Estimates only: a machine-learned model predicted what each named method would give, and no value below is a calculation or measurement. Some random noise has been added.

In the surrogate DFT (r2SCAN) description of an interface holding 12.9 atoms/nm² of H between Ag(111) and MoO2(-101) (remark: not checked against measurements), the relaxed work of separation (impurity left on the energetically preferred surface) is 0.1 J m-2.
With exchange and correlation described by surrogate DFT (r2SCAN), the work of adhesion (energy per area to part the interface into relaxed surfaces, leaving the impurity where the energy is lower) for the Ir(111)/tetragonal zirconia-type HfO2(101) interface after the addition of S at 11.1 atoms per nm² (remark: not checked against measurements) is 0.1 J m-2.
For the Au(111)-on-IrO2(110) interface carrying 1/2 ML of Cl (remark: this method has passed no lab check, and failed one on pairs that react), the surrogate r2SCAN+rVV10 interfacial work of separation (both surfaces relaxed, impurity retained by the one that binds it more strongly) is 1.21 J m-2.
In the case of Au(111) bonded to LaScO3(001) with B at a dose of 4.3e14 cm^-2 in between (remark: not checked against measurements), the relaxed work of separation from surrogate DFT (r2SCAN) is 1.14 J m-2.
In this work, the work of separation after relaxation for the interface between Cu(111) and TiO2-terminated SrTiO3(001) containing 1.2e15 Mn atoms per square centimetre (remark: not checked against measurements) at the surrogate DFT (r2SCAN) level is 2.3 J m-2.
Q: What is the surrogate r2SCAN+rVV10 relaxed adhesion energy (work per area to split the interface, minimized over which surface keeps the impurity) for RuB2(110) coated with Sb(0001), with 12.9 C atoms per square nanometre at the boundary (remark: this method has passed no lab check, and failed one on pairs that react)? A: 0.8 J m-2.
If you need the work of separation after relaxation for an overlayer of Ni(111) on NiGe(210) with C at 0.21 monolayer coverage at the buried interface (remark: not checked against measurements), surrogate DFT (r2SCAN) gives 2.4 J m-2.
Q: What is the surrogate DFT (r2SCAN) relaxed work of separation (impurity left on the energetically preferred surface) for the Au(001)/baddeleyite-type HfO2(-111) boundary decorated with an amount of Cl equivalent to 1/3 ML (remark: not checked against measurements)? A: about 0.0 J m-2.
Surrogate r2SCAN+rVV10 | Mo(110) on TaN-terminated Ta2N(11-21) with 10.8 atoms of B per square nanometre trapped beneath the film (remark: this method has passed no lab check, and failed one on pairs that react) | work of separation after relaxation | 4.9 J m-2
The predicted interfacial work of separation (both surfaces relaxed, impurity retained by the one that binds it more strongly) for an interface holding 12.9 S atoms per square nanometre between Fe(110) and Ni2Si(210) (remark: not checked against measurements), using surrogate DFT (r2SCAN), is about 0.71 J m-2.
For B-terminated ReB2(0001) covered first with Cl at a dose of 3.9e14 cm^-2 and then with Au(111) (remark: not checked against measurements), the work of separation (relaxed, with the impurity staying on whichever surface gives the lower energy) expected from surrogate DFT (r2SCAN) is 0.0 J m-2.
